formula & space group & functional & modulus of rigidity (G) [GPa] \\
\hline
monoclinic MnCu$_{16}$Y$_{7}$O$_{32}$ & C2 & ML-r²SCAN+U & 73 \\
Ca5Zn3 & I4/mcm & ML-r²SCAN+rVV10 & 11.4 \\
MgZr4Pd5 & R-3m & ML-r2SCAN & 27.6 \\
tetragonal ordered LaSb$_{0.8}$As$_{0.2}$ & I4/mmm & ML-r²SCAN+rVV10 & 34.5 \\
triclinic PbC$_{10}$N$_{2}$H$_{8}$Br$_{2}$ & P$\bar{1}$ & ML-r2SCAN & 5.5 \\
rhombohedral Al$_{4}$IrRuNi$_{2}$ & R$\bar{3}$m & ML-r2SCAN & 97 \\
hexagonal Zn$_{6}$Au$_{4}$Ba & P$\bar{6}$m2 & ML-r2SCAN & 18.1 \\
hexagonal Sc$_{2}$Ca$_{3}$Sb$_{3}$ & P6$_{3}$/mcm & ML-r2SCAN & 34.4 \\
CaMgGa4Si2As8 & I-42m & ML-r2SCAN & 27.7 \\
hexagonal Al$_{6}$TaHf & P6$_{3}$/mmc & ML-r2SCAN & 93 \\
rhombohedral ZrBaAs$_{2}$ & R$\bar{3}$m & ML-r²SCAN+rVV10 & 43.8 \\
cubic FePdMn$_{2}$ & Fm$\bar{3}$m & ML-r2SCAN & 55 \\
hexagonal OsSe$_{3}$ & P6$_{3}$/mcm & ML-r²SCAN+D3 & 37.6 \\
monoclinic PtSnYCa$_{2}$ & C2/m & ML-r2SCAN & 26.1 \\
C19H18O3 & P-1 & ML-r2SCAN & 4.77 \\
Sc2Ni3P2 & R3m & ML-r2SCAN & 76 \\